Estimated by a model fitted to DFT

## Mo$_{2}$C(010)/IrGe$_{4}$(0001) interface
ML-predicted r2SCAN+rVV10 results
ideal work of separation (W$_{sep}$): 3.38 J/m2